Surrogate-model predictions

- CsCl-type SmRh(110) grown on orthorhombic PdGe(111): surrogate r2SCAN+rVV10 work of separation W_sep 2.68 J m-2
- Fm-3m Fe3Si(100) on Fm-3m Na2O(110): surrogate r2SCAN+rVV10 (remark: this method failed a lab check: work of separation) work of separation W_sep 1.91 J m-2
- tetragonal YSi₂(001) grown on orthorhombic ZrGe₂(001): surrogate r2SCAN+rVV10 work of separation W_sep 1.91 J m-2
- fcc Al(110) grown on hexagonal La(0001): surrogate r2SCAN+rVV10 work of separation W_sep 2.16 J m-2
- SiO₂(110) [I4̄2d] grown on cubic BeSe(110): surrogate r2SCAN+rVV10 work of separation W_sep 1.62 J m-2
- pyrite-type PdAs₂(100) grown on tetragonal Ba₃TiS₅(001): surrogate r2SCAN+rVV10 (remark: this method failed a lab check: work of separation) work of separation W_sep 1.01 J m-2
- Pd(001) on B-ended VB₂(0001): surrogate r2SCAN+rVV10 (remark: this method has passed no lab check, and failed one on pairs that react) work of separation W_sep 4.35 J m-2
- Fm-3m YSe(100) on Cmcm BaPd(010): surrogate r2SCAN+rVV10 work of separation W_sep 0.59 J m-2
- rock-salt MgO(100) grown on tetragonal BaS₃(001): surrogate r2SCAN+rVV10 work of separation W_sep 0.32 J m-2
- hexagonal Cr₂AlC(0001) grown on SiO₂(001) [I4̄2d]: surrogate r2SCAN+rVV10 (remark: this method failed a lab check: work of separation) work of separation W_sep 2.58 J m-2
- orthorhombic Nb₅B₆(010) grown on trigonal Sc₂C(011̄1): surrogate r2SCAN+rVV10 work of separation W_sep 4.27 J m-2
- Pm-3m MgAu(110) on R-3m MgCN2(01-12): surrogate r2SCAN+rVV10 (remark: this method failed a lab check: work of separation) work of separation W_sep 0.54 J m-2
- L12 HfIr₃(111) grown on B2 VTc(111): surrogate r2SCAN+rVV10 work of separation W_sep 4.89 J m-2
- Pt(001) on ε-TaN-structured TaN(101̄1): surrogate r2SCAN+rVV10 (remark: this method has passed no lab check, and failed one on pairs that react) work of separation W_sep 4.11 J m-2
- cubic YPt₃(100) grown on cubic SrMg(100): surrogate r2SCAN+rVV10 work of separation W_sep 4.17 J m-2
- Y(0001) on LaScO₃(010): surrogate r2SCAN+rVV10 (remark: this method failed a lab check: a work of adhesion's change between two substrates) work of separation W_sep 2.31 J m-2